Machine-learning estimates, not calculations

Task: estimate the estimated HSE06 result for a substitutional phosphorus impurity at the silicon site paired with a silicon vacancy in 3C-silicon carbide (remark: shallow levels aren't counted).
Answer: donor level (1+/0) above Ev 0.73 eV

Task: estimate the ML-estimated HSE06 result for a substitutional lanthanum impurity at the hafnium site paired with a substitutional zirconium impurity at the silicon site in hafnium silicate (HfSiO4) [#141] (remark: shallow levels aren't counted).
Answer: acceptor level (0/1-) above Ev 0.66 eV

Q: What does estimated HSE06 give for a substitutional indium impurity at the zirconium site paired with a substitutional silicon impurity at the zirconium site in HZO (HfZrO4) [#7] (ordered alloy) (remark: shallow levels aren't counted)?
A: The double donor level (2+/1+) above Ev is 0.43 eV.

Task: estimate the ML-predicted HSE06 result for a substitutional selenium impurity at the sulfur site paired with a sulfur self-interstitial in molybdenite (molybdenum disulfide) [#194] (remark: shallow levels aren't counted).
Answer: transition level (0/2-) above Ev 1.36 eV

Task: estimate the ML-predicted HSE06 result for a substitutional lithium impurity at the hafnium site paired with a substitutional scandium impurity at the hafnium site in polar orthorhombic hafnium oxide [#29] (remark: shallow levels aren't counted).
Answer: double acceptor level (1-/2-) above Ev 1.46 eV

Task: estimate the ML-HSE06 result for Ag on Si's site next to Se on Si's site in diamond cubic Si [Fd-3m] (remark: shallow levels aren't counted).
Answer: donor level (1+/0) above Ev 0.42 eV

Q: What does ML-HSE06 give for a substitutional phosphorus impurity at the zinc site paired with an interstitial lithium atom in zinc blende ZnS (remark: shallow levels aren't counted)?
A: The transition level (2+/0) above Ev is 1.65 eV.

Task: estimate the ML-predicted HSE06 result for an interstitial carbon atom paired with an interstitial lithium atom in quartz (silica) [#154] (remark: shallow levels aren't counted).
Answer: double donor level (2+/1+) above Ev 2.22 eV

Task: estimate the estimated HSE06 result for a substitutional aluminum impurity at the indium site paired with an interstitial carbon atom in cubic indium phosphide [#216] (remark: shallow levels aren't counted).
Answer: donor level (1+/0) above Ev 0.59 eV

Task: estimate the estimated HSE06 result for a substitutional zirconium impurity at the tungsten site paired with a substitutional zirconium impurity at the tungsten site in 2H-tungsten diselenide [#194] (remark: shallow levels aren't counted).
Answer: acceptor level (0/1-) above Ev 0.15 eV

Task: estimate the estimated HSE06 result for Al on Zr's site next to Te on O's site in monoclinic ZrO2 [P21/c] (remark: shallow levels aren't counted).
Answer: transition level (1+/1-) above Ev 2.29 eV

Q: What does surrogate HSE06 give for a substitutional germanium impurity at the tin site paired with an interstitial nickel atom in cassiterite (tin dioxide) (remark: shallow levels aren't counted)?
A: The donor level (1+/0) above Ev is 2.51 eV.

Task: estimate the estimated HSE06 result for Ca on Ge's site next to a vacancy of O in rutile GeO2 [P42/mnm] (remark: shallow levels aren't counted).
Answer: double donor level (2+/1+) above Ev 0.37 eV

Q: What does estimated HSE06 give for a substitutional nickel impurity at the aluminum site paired with a substitutional sulfur impurity at the nitrogen site in wurtzite aluminum nitride [#186] (remark: shallow levels aren't counted)?
A: The double acceptor level (1-/2-) above Ev is 5.54 eV.

Q: What does ML-HSE06 give for a substitutional beryllium impurity at the aluminum site paired with a substitutional indium impurity at the aluminum site in alpha-alumina (remark: shallow levels aren't counted)?
A: The double donor level (2+/1+) above Ev is 0.32 eV.

Task: estimate the surrogate HSE06 result for C on O's site next to Sn on La's site in hexagonal La2O3 [P-3m1] (remark: shallow levels aren't counted).
Answer: transition level (5+/3+) above Ev 2.61 eV